Estimates for ideal, clean interfaces

Compound, Theory, Remark, Work of separation (WoS) [J m⁻²]
ZrSiSe(001)/AgBr(100) stack, estimated r2SCAN+rVV10, this method failed a lab check: work of separation, 0.39